Estimated by a model fitted to DFT

[ML-HSE06] HfZrO4 in Pc, nearest-neighbor pair of Sr at a Hf site and a Cu_Hf substitution, an ordered alloy (remark: shallow levels aren't counted): 0/-1 charge-state transition energy above the VBM = 0.93 eV
[ML-estimated HSE06] 4H-SiC in P63mc, nearest-neighbour configuration of the Cl-on-C substitution and substitutional Sc on the Si site (remark: shallow levels aren't counted): 0/-1 level, VBM-referenced = 2.84 eV
[ML-predicted HSE06] diamond-cubic Ge, nearest-neighbor pair of a Na atom at an interstitial site and As in place of one Ge atom (remark: shallow levels aren't counted): +2/0 charge-state transition energy above the VBM = 0.54 eV
[ML-estimated HSE06] 2H-WSe2, Ta on the W sublattice with O on the Se sublattice as its nearest neighbour (remark: shallow levels aren't counted): energy of the 0/-1 transition above the valence band top = 0.07 eV